Surrogate-model predictions

According to ML-r2SCAN+rVV10, Fm-3m HgF2(111) on R-3m TlBiTe2(0001) has a separation work of 0.62 J m-2.
According to ML-r2SCAN+rVV10, Fm-3m ZrB12(111) on Fm-3m PrH2(111) has a separation work of 3.06 J m-2.
According to ML-r2SCAN+rVV10, Pnma TiSi(001) on Pm-3m YMg(100) has a separation work of 2.47 J m-2.
According to ML-r2SCAN+rVV10, orthorhombic zirconium disilicide (021) on a monoclinic bismuth oxide (10-1) substrate (remark: this method failed a lab check: work of separation) has a separation work of 0.81 J m-2.
According to ML-r2SCAN+rVV10, C2/m NbAs2(001) on P-6m2 WC(10-10) has a separation work of 3.48 J m-2.
At the ML-r2SCAN+rVV10 level, P63/mmc Dy(10-11) on C2221 Y3TaO7(110) (remark: this method failed a lab check: work of separation) shows a separation work of 2.13 J m-2.
According to ML-r2SCAN+rVV10, Pm-3m MgAg(100) on P21/c La2SiO5(010) (remark: this method failed a lab check: work of separation) has a separation work of 0.89 J m-2.
According to ML-r2SCAN+rVV10, cubic gallium phosphide (100) on an orthorhombic Ba₃GeO (010) substrate has a separation work of 1.36 J m-2.
According to ML-r2SCAN+rVV10, cubic potassium magnesium fluoride (110) on a tetragonal Si₃Ge (112) [diamond structure (110)] substrate has a separation work of 0.94 J m-2.
According to ML-r2SCAN+rVV10, rhombohedral RbSmS₂ (0001) on a cubic Mg₃NF₃ (100) substrate has a separation work of 0.25 J m-2.
At the ML-r2SCAN+rVV10 level, trigonal AgScSe₂ (10-10) on a tetragonal praseodymium oxytelluride (101) substrate shows a separation work of 0.88 J m-2.
At the ML-r2SCAN+rVV10 level, monoclinic tantalum triselenide (10-2) on a cubic holmium nitride (100) substrate (remark: this method failed a lab check: work of separation) shows a separation work of 0.68 J m-2.
According to ML-r2SCAN+rVV10, tetragonal NbIr (100) on a cubic LaMg (110) substrate has a separation work of 3.79 J m-2.
According to ML-r2SCAN+rVV10, Fm-3m Ir(110) on P21/m PbTi3O7(101) (remark: this method failed a lab check: work of separation) has a separation work of 1.28 J m-2.
According to ML-r2SCAN+rVV10, Al(001) on Pd-ended PdCoO2(0001) (delafossite structure) (remark: this method has passed no lab check, and failed one on pairs that react) has an ideal work of separation (W_sep) of 5.42 J m-2.
At the ML-r2SCAN+rVV10 level, hexagonal thulium (0001) on an orthorhombic SrCaGe (001) substrate (remark: this method failed a lab check: work of separation) shows a separation work of 1.48 J m-2.
At the ML-r2SCAN+rVV10 level, Pm-3m YbHg(110) on Immm V3B4(110) shows a separation work of 2.57 J m-2.
According to ML-r2SCAN+rVV10, hexagonal lanthanum (0001) on an orthorhombic Cr₃C (001) substrate has a separation work of 3.09 J m-2.
At the ML-r2SCAN+rVV10 level, cubic iridium (111) on a tetragonal tantalum tetratelluride (100) substrate shows a separation work of 1.5 J m-2.
According to ML-r2SCAN+rVV10, Pnma NiGe(011) on Pm-3m CoAl(111) has a separation work of 3.62 J m-2.
According to ML-r2SCAN+rVV10, orthorhombic hafnium monosilicide (001) on a tetragonal diiron boride (001) substrate has a separation work of 3.82 J m-2.
At the ML-r2SCAN+rVV10 level, cubic rhodium silicide (100) on a cubic NbRh₃ (111) substrate shows a separation work of 4.16 J m-2.
According to ML-r2SCAN+rVV10, monoclinic CuAl (001) on a cubic silver (111) substrate has a separation work of 2.22 J m-2.
At the ML-r2SCAN+rVV10 level, cubic V₃Sn (111) on a cubic silver (100) substrate shows a separation work of 2.41 J m-2.